Surrogate-model predictions

We ran ML-HSE06 on Ti on W's site next to interstitial Fe in bulk 2H-WS2 and found that its complex binding energy with E_F at the conduction band's bottom is 0.98 eV. When the +1 state of Cr_i in GaN (wurtzite) is calculated with estimated r2SCAN, the activation energy for migration is 1.33 eV.